Estimates for ideal, clean interfaces

formula; method; remark; W_sep [J/m^2]
CuAu(101)/CaTiO3(100) stack; ML-predicted r2SCAN+rVV10; this method failed a lab check: a work of adhesion's change between two substrates; 0.72
Fm-3m HfC(100) on Fm-3m Pd(111); ML-predicted r2SCAN+rVV10; -; 3.31